Estimates only: a machine-learned model predicted what each named method would give, and no value below is a calculation or measurement. Some random noise has been added.

ML-r²SCAN predicts the segregation energy (dopant energy at the best interface site minus that inside the semiconductor) for Na at an interstitial site at the buried interface of amorphous yttrium oxide-covered silicon(100) (remark: an idealized interface; a learned potential made the glass) to be -2.54 eV.
In this work, the work of adhesion (energy per area to part the interface into relaxed surfaces, leaving the impurity where the energy is lower) for tin(100) in contact with niobium nitride (001) (rock salt structure) across an interface containing a sheet density of 2.1e14 B atoms per cm² (remark: this method has passed no lab check, and failed one on pairs that react) at the ML-r2SCAN+rVV10 level is 1.4 J m⁻².
For a defect pair of Cl in an interstitial position and Mo in an interstitial position in 2H-WSe$_{2}$, we find the ML-HSE06 binding energy (positive if they attract) (between neutral defects) to be 1.83 eV.
[ML-r²SCAN] The interface segregation energy for the amorphous gallium oxide/silicon(100) heterointerface hosting the P_Si substitutional defect (remark: an idealized interface; a learned potential made the glass) is -0.5 eV.
